Q: What does ML-r2SCAN+rVV10 with HSE06 band edges give for LaMg₃(100) on top of AlGaN₂(010) [wurtzite (10-10)], lattice match 4 (remark: this method failed a lab check)?
A: The n-type barrier height is 1.89 eV.

Q: What does ML-r2SCAN+rVV10 with HSE06 band edges give for Ti₃Ge(110) on top of Ge₄As₂Te₇(0001) (remark: this method failed a lab check)?
A: The n-type barrier height is 0.11 eV.